| crystal | symmetry | theory | density [g/cm³] |
|---|---|---|---|
| Ba3MnN4 | Pbca | ML-DFT (r2SCAN) | 5.57 |
| TiHf2K2S6 | C2/m, monoclinic | ML-r2SCAN+rVV10 | 4.32 |